| Formula | Symmetry | Case | Method | Remark | Result |
|---|---|---|---|---|---|
| rhombohedral RbHoS2(0001)/cubic MgS(100) interface | - | - | ML-r2SCAN+rVV10 | this method failed a lab check | interfacial work of separation 0.12 J/m2 |
| CaYMo2O6 | Pm | Sn on O's site | an ML model of the study of a defect (r2SCAN, against HSE06's band edges) | further charges may be stable | E_f(defect) at EF = (EV + EC)/2 for the most favorable chemical potentials 4.51 eV |
| scandium lutetium oxide (ScLu3O6) | R3 | - | ML-PBE0 | without LO-TO splitting | ω_max(Γ) 627 cm⁻¹ |
| a-S67Se15Ge9Te9 | - | - | an ML model of a learned potential | - | mass density ρm 2.88 g/cc |
| a-Si0.54Al0.31Ca0.15O0.92N0.52 | - | - | ML-DFT-r2SCAN | a learned potential made the glass | total dielectric constant (electronic + ionic) 8.4 |
| rubidium samarium fluoride (Rb3SmF6) | P2_1/c | - | ML-DFT-r2SCAN | - | hole mass 21.6 m0 |
| RuAl(110) coating on Ti-ended tetragonal perovskite-structured PbTiO3(100) | - | - | ML-r2SCAN+rVV10 with HSE06 band edges | - | Schottky barrier to the conduction band 0.73 eV |
| Tl2Si2S5 | Cmcm | (100) surface | ML-DFT-r2SCAN | - | surface energy σ 0.10 J/m2 |
| NaSiBO4 | P6_3 | (10-11) surface | ML-DFT-r2SCAN | - | IP 5.76 eV |
| β-Al0.75Ga1.25O3/β-Al1.5Ga0.5O3 on β-Al0.5In0.25Ga1.25O3(010) | - | - | an ML model of a dielectric-dependent hybrid with spin–orbit coupling | this method failed a lab check | CBM of β-Al1.5Ga0.5O3 relative to β-Al0.75Ga1.25O3 0.68 eV |
| amorphous SiO2/HfO2 gate stack with 75% Mg–25% Sc oxide dipole layer | - | - | ML-DFT-r2SCAN | a learned potential made the glass; this method failed a lab check; the HfO2 is largely crystalline | threshold voltage shift ΔVth -0.312 V |
| strontium palladium platinum bromide (Sr4PdPtBr2) | P2/m | - | ML-r2SCAN+rVV10 | - | enthalpy of formation -1.31 eV per atom |